Machine-learning estimates, not calculations

Calculations on In on Al's site next to La on Al's site in alpha-Al2O3 [R-3c] with estimated HSE06 (remark: shallow levels aren't counted) yield a transition level above valence band (+2/+1) of 0.34 eV.
With ML-predicted r2SCAN, we obtain for diffusing Br interstitials in charge state -1 in YF3 [Pnma] (orthorhombic) a migration enthalpy of 0.88 eV.
Calculations on the nearest-neighbour configuration of P on the Hf sublattice and the C-on-O substitution in monoclinic HfO2 [P21/c] with estimated HSE06 yield a binding energy (positive if they attract) (Fermi level at the host's own trapped hole's level) of 0.36 eV.
Calculations on an Al atom occupying a Si site paired with Sr on the C site in 3C-SiC [F-43m] with ML-predicted HSE06 (remark: shallow levels aren't counted) yield an energy of the 0/-1 transition above the valence band top of 1.59 eV.
With estimated r2SCAN, we obtain for interstitial Sc atoms in charge state +1 in ZrSiO4 [I41/amd] (zircon-type) a kinetic barrier to long-range diffusion of 0.23 eV.
With surrogate HSE06, we obtain for one Ga atom in place of a host As atom adjacent to substitutional Ti on the Ga site in zinc-blende GaAs [F-43m] a binding energy of the 0 complex of 0.81 eV.
With ML-estimated HSE06, we obtain for the 1NN complex of a single Cu interstitial with the Ag_B substitutional defect in cubic BN (remark: shallow levels aren't counted) a position of the +2/+1 level above the VBM of 0.16 eV.
With ML-estimated HSE06, we obtain for C on N's site next to Mg on Si's site in beta-Si3N4 (remark: shallow levels aren't counted) a 0/-1 thermodynamic level (from VBM) of 1.43 eV.
With surrogate HSE06, we obtain for P on Ga's site next to Zr on Ga's site in β-Ga2O3 (remark: shallow levels aren't counted) a thermodynamic +3/+1 level above the valence band of 3.23 eV.
With ML-predicted HSE06, we obtain for C on the Zn sublattice and the H interstitial on neighbouring sites in zinc-blende ZnSe a neutral-state association energy of 2.32 eV.
With estimated HSE06, we obtain for vacancy-mediated O diffusion in AlN [P63mc] (wurtzite, on N's site, paired with a vacancy of N, charge +4) a long-range migration barrier of 2.48 eV.
With ML-estimated HSE06, we obtain for one Zn atom in place of a host In atom adjacent to the P_O substitutional defect in bixbyite In2O3 (remark: shallow levels aren't counted) a +4/+2 transition level relative to the CBM (downward) of 0.81 eV.